Predictions of a model fitted to DFT for known or invented materials (not simulated directly):

1T-TaSe2/single-layer Bi2Te3 contact | ML-r2SCAN+rVV10 with HSE06 band edges (remark: this method failed a lab check) | electron barrier height: -0.08 eV
Zr3In/Ge(111) contact | ML-r²SCAN | energy per unit interface area: -0.63 J m⁻²
Mg16Sn16SbP31 in C2, monoclinic | ML-r2SCANh | estimated band gap: 2.03 eV
AgZnInS3 (silver zinc indium sulfide) in C222_1, orthorhombic, temperature: 300 | ML-r2SCAN+rVV10 | isotope-pure κ_ph at room temperature, averaged over directions (BTE, r2SCAN): 1.58 W/(m K)
film of Fd-3m HfMo2(110) on F-43m CdTe(110) | ML-r2SCAN+rVV10 (remark: this method failed a lab check) | W_sep: 2.20 J m⁻²
amorphous magnesium lanthanum aluminum oxynitride (Mg0.61La0.33Al0.06O0.661N0.356) | an ML model of a learned potential | ρ_mass: 4.41 g cm⁻³
Rh2Si on diamond(001) | ML-r²SCAN | energy per unit interface area: 4.28 J m⁻²
Ca(SON)2 in C2/c, monoclinic | ML-r2SCAN+rVV10 | effective mass (holes): 2.53 m_0